Machine-learning estimates, not calculations

Compound	Case	Functional	Remark	-1/-2 level, VBM-referenced [eV]
polar orthorhombic HfO2	nearest-neighbour configuration of La substituting for Hf and Cu occupying one Hf site	estimated HSE06	shallow levels aren't counted	1.46